Estimates for ideal, clean interfaces

Pm-3n W(100) on Pmc21 AlGaN2(010) [wurtzite (10-10)]
functional: ML-r²SCAN+rVV10
remark: this method failed a lab check: work of separation
work of separation W_sep: 3.34 J/m^2

film of BaCl2(001) on K2O(111)
functional: ML-r²SCAN+rVV10
work of separation W_sep: 0.82 J/m^2

film of V(100) on PbCl2(100)
functional: ML-r²SCAN+rVV10
remark: this method failed a lab check: work of separation
work of separation W_sep: 1.54 J/m^2

Fddd Ag2SeO4(001) on Fm-3m ZrO2(111)
functional: ML-r²SCAN+rVV10
work of separation W_sep: 1.24 J/m^2

film of VIr3(110) on SnO2(100)
functional: ML-r²SCAN+rVV10
remark: this method failed a lab check: work of separation
work of separation W_sep: 2.49 J/m^2

film of CuAl(001) on NiSb(10-11)
functional: ML-r²SCAN+rVV10
work of separation W_sep: 3.26 J/m^2

film of BaTe3(100) on RbLaSe2(0001)
functional: ML-r²SCAN+rVV10
work of separation W_sep: 0.32 J/m^2

film of VN(100) on SrF2(111)
functional: ML-r²SCAN+rVV10
remark: this method failed a lab check: work of separation
work of separation W_sep: 0.61 J/m^2

film of Fe(110) on Cu2CdGeSe4(103)
functional: ML-r²SCAN+rVV10
remark: this method failed a lab check: work of separation
work of separation W_sep: 2.36 J/m^2

film of t-ZrO2(101) on LiC(011)
functional: ML-r²SCAN+rVV10
work of separation W_sep: 0.67 J/m^2

film of NaBiO3(0001) on rhombohedral MoS2(0001)
functional: ML-r²SCAN+rVV10
work of separation W_sep: 0.33 J/m^2

film of MnBi(10-10) on Sc3InN(100)
functional: ML-r²SCAN+rVV10
work of separation W_sep: 1.52 J/m^2